These calculated values have been blurred a little, so none is exact

[approximate HSE] 4H-carborundum, boron–vacancy defect pair (B(Si)–V(C)): ε(+/0) − Ev = 1.38 eV
[approximate HSE] α-aluminum(III) oxide [R-3c, #167], yttrium–vacancy defect pair (Y(Al)–V(Al)) (remark: Y_Al–v_Al(+1) can rearrange into a lower defect; the host may rearrange around Y_Al–v_Al(+1); Y_Al–v_Al can rearrange into a lower defect): ε(+/0) − Ev = 1.43 eV
[approximate HSE] m-hafnium(IV) oxide, calcium–yttrium defect pair (Ca(Hf)–Y(Hf)) (remark: the host may rearrange around Ca_Hf–Y_Hf(-1)): ε(-/3-) − Ev = 1.45 eV
[approximate HSE] hexagonal lanthanum sesquioxide, silicon–oxygen defect pair (Si(La)–O(i)) (remark: the host may rearrange around Si_La–O_i(-3)): ε(-/3-) − Ev = 4.83 eV
[approximate HSE] HfSiO4 [I41/amd], La on Hf's site next to Ti on Hf's site: ε(2+/+) − Ev = 0.23 eV
[approximate HSE] InGaZnO4 (indium gallium zinc oxide) [P2/m, #10], magnesium–tungsten defect pair (Mg(Zn)–W(In)), an ordered alloy: ε(2+/+) − Ev = 2.76 eV
[approximate HSE] cubic yttrium sesquioxide [Ia-3, #206], oxygen divacancy (V(O)–V(O)): ε(2+/+) − Ev = 3.82 eV
[approximate HSE] monoclinic zirconium(IV) oxide [P2_1/c, #14], silicon–fluorine defect pair (Si(Zr)–F(i)) (remark: the host may rearrange around Si_Zr–F_i(0); Si_Zr–F_i can rearrange into a lower defect): ε(0/-) − Ev = 1.44 eV
[approximate HSE] β-trisilicon tetranitride [P6_3/m, #176], magnesium–silicon defect pair (Mg(Si)–Si(N)): ε(2-/3-) − Ev = 3.82 eV
[approximate HSE] w-aluminium nitride, calcium–zirconium defect pair (Ca(Al)–Zr(Al)): ε(0/-) − Ev = 4.88 eV
[approximate HSE] zircon-type ZrSiO4, oxygen divacancy (V(O)–V(O)): ε(0/2-) − Ev = 5.86 eV
[approximate HSE] wurtzite ZnO [P63mc], N on O's site next to Na on Zn's site: ε(2+/-) − Ev = 1.18 eV
[approximate HSE] hexagonal gallium mononitride, native nitrogen interstitial (N(i)): ε(+/0) − Ev = 2.56 eV
[approximate HSE] HfZrO4 (hafnium zirconate) [Pc, #7], magnesium–vacancy defect pair (Mg(Hf)–V(O)), an ordered alloy: ε(0/-) − Ev = 4.45 eV
[approximate HSE] fluorite calcium difluoride, lanthanum–sodium defect pair (La(Ca)–Na(Ca)): ε(+/0) − Ev = 0.93 eV
[approximate HSE] rutile (titanium(IV) oxide), oxygen–titanium divacancy (V(O)–V(Ti)) (remark: sensitive to the host's soft mode; the host may rearrange around v_O–v_Ti(+2); a lower state of v_O–v_Ti(+2) may be missing; the host may rearrange around v_O–v_Ti(+1)): ε(2+/+) − Ev = 0.53 eV